Machine-learning estimates, not calculations

## cubic ZnTe (F-43m), vacancy on the tellurium sublattice next to rhenium at the zinc position
ML-estimated HSE06 results
pairing energy (Re(Zn)⁰ + V(Te)⁰ ⇌ (Re(Zn)–V(Te))⁰, energy cost of separating the pair): 0.62 eV

## α-quartz SiO2 (P3221), As on Si's site next to B on Si's site
ML-estimated HSE06 results
pairing energy (As(Si)⁺ + B(Si)⁻ ⇌ (As(Si)–B(Si))⁰, energy cost of separating the pair): 1.44 eV

## zinc blende GaAs (F-43m), sulfur at the arsenic position next to lithium at the gallium position
estimated HSE06 results
pairing energy (neutral defects, energy cost of separating the pair): 2.21 eV

## wurtzite ZnO, carbon at the zinc position next to aluminum at the zinc position
estimated HSE06 results
pairing energy (EF at the VBM, energy cost of separating the pair): -0.64 eV